Ba migration by the vacancy mechanism in BaMo(AsO4)2 (P-1) (charge: 2, path: the easiest) was studied in ML-HSE06 on a learned potential's paths, where its E_mig equals 1.61 eV.